Surrogate-model predictions

Task: estimate the ML-r²SCAN+rVV10 result for the I4/mcm Hf2Si(101)/P4/mbm Mo3B2(110) interface.
Answer: W_sep 5.1 J/m²

Task: estimate the ML-r²SCAN+rVV10 result for the Pm-3m ThTe(110)/Pnma PtSi(100) interface.
Answer: W_sep 2.4 J/m²